However they are worded, all statements below give machine-learned estimates of the named method's results, not calculations or measurements. Some random noise has been added.

For the interfacial segregation energy for an extra vanadium atom between lattice sites sitting between the Hf (hcp) film and the Si(100) surface (remark: an idealized interface), the ML-predicted r2SCAN value is about -2.2 eV.
Density functional theory with ML-predicted HSE06 puts the binding energy (positive if they attract) (between neutral defects) for Be on Ge's site next to Cu on Ge's site in diamond-cubic Ge (Fd-3m) at 0.42 eV.
What does ML-predicted r2SCAN give for the relaxed interfacial work of separation of Ta(110) in contact with Co2Si-type Ni$_2$Si(100) across an interface containing O at 10.3 atoms per nm² (remark: not checked against measurements)? 0.44 J/m^2.
As for the vacancy-dopant cluster Ga3V in diamond-cubic Ge (Fd-3m) after capturing N at an interstitial site (remark: all defects neutral), the incremental interstitial binding energy with ML-predicted HSE06 comes out at 4.3 eV.
The value we adopt for the ML-predicted HSE06 association energy (neutral defects, energy released on pairing) of Naᵢ–Cᵢ in cubic BAs is about 1.43 eV.
For a defect pair of substitutional Hf and substitutional Pd in germanium, the pairing energy for neutral defects (energy cost of separating the pair) at the ML-predicted HSE06 level of theory is 1.32 eV.
Question: For the (P_Zr–Li_Zr) defect complex in baddeleyite (ZrO₂), what is the association energy (isolated defects minus complex) for neutral defects in ML-predicted HSE06? Answer: about 5.0 eV.
We report the ML-predicted r2SCAN relaxed adhesion energy (work per area to split the interface, minimized over which surface keeps the impurity) for an interface holding 1.4e15 atoms/cm² of Mn between Cu$_3$Au(111) and Co2Si-type Ni$_2$Si(101) (remark: not checked against measurements) as about 3.16 J/m^2.
In ML-predicted r2SCAN, the work of separation after relaxation associated with the Rh(001)/lithium niobate-type LiNbO$_3$(11$\bar{2}$0) stack with S impurities at 3.7e14 cm⁻² between the layers (remark: not checked against measurements) is 0.0 J/m^2.
Method: ML-predicted HSE06; property: binding energy Eb for neutral pair from neutral constituents (energy released on pairing); structure: a Te(O)-Cl(O) pair in rutile titanium dioxide; value: about -0.6 eV.
